Approximate values from a learned model for known or invented materials

Formula	Space group	System	Functional	Remark	Result
ZnMgCr₄O₈	Cm	-	ML-r²SCAN+U	-	valence-band hole effective mass 6.9 mₑ
Tl2GeSe2S	C2/c	-	ML-r2SCAN	-	clamped-ion permittivity ε_∞ computed with the r2SCAN functional 7.80
Mo	I4̄3m	isolated Sb impurity	ML-r2SCAN	-	enthalpy of solution from the pure element 0.56 eV
NbCr₂/cadmium selenide (0001̄) metal-semiconductor junction	-	-	ML-r²SCAN with HSE06 band edges	this method failed a lab check	Schottky barrier to the conduction band 0.13 eV
In₀.₂₅Ga₀.₇₅As/In₀.₆₈₇₅Ga₀.₃₁₂₅As₀.₆₈₇₅P₀.₃₁₂₅ heterojunction on a (001) In₀.₅Al₀.₅As substrate	-	-	ML-HSE06 + spin-orbit coupling	this method failed a lab check	ΔE_c (In₀.₆₈₇₅Ga₀.₃₁₂₅As₀.₆₈₇₅P₀.₃₁₂₅ relative to In₀.₂₅Ga₀.₇₅As) -0.01 eV
largely disordered NbAl deposited on hafnium silicate, interfacial oxygen 7 nm⁻²	-	-	ML-r2SCAN	a learned potential made the glass; this method failed a lab check	WF_eff 4.14 eV
Cd₀.₁₂₅Zn₀.₈₇₅O/Al₀.₉₃₇₅Ga₀.₀₆₂₅N heterojunction on a (101̄0) GaN substrate	-	-	ML-HSE06 + spin-orbit coupling	this method failed a lab check	ΔE_c (Al₀.₉₃₇₅Ga₀.₀₆₂₅N relative to Cd₀.₁₂₅Zn₀.₈₇₅O) 1.67 eV
Pa₃Si	P6₃/mmc	-	ML-r2SCAN	-	E_form -0.25 eV atom⁻¹
K₂CdGeS₄	I4̄	-	ML-r²SCAN+rVV10	-	bulk elastic modulus 28.6 GPa
Co₁₅Se₁₉	P6₃/m	neutral V_Co, Co-rich	ML-r2SCAN	-	E_f 0.39 eV
Hg₃P₂	P6₃mc	-	ML-r2SCAN	-	E_form 0.14 eV atom⁻¹
RbZn₂(LuO₃)Br₂	R32	-	ML-r2SCAN	-	high-frequency dielectric constant ε_∞ 3.03
C₈H₈Br₂N₂O₃	Cc	at 300 K	ML-r²SCAN+U	-	phonon thermal conductivity of the isotopically pure crystal 1.12 W/(m K)
ZnSnB₄C₁₆N₁₆	P3̄m1	-	ML-HSE06+D3	-	estimated energy gap 4.61 eV
SrZrSb₂	R3m	-	ML-r²SCAN+rVV10	-	intraband plasma frequency 2.24 eV
Sr2BaPd4Sb3	P-4m2	-	ML-r2SCAN	-	intraband plasma frequency 3.19 eV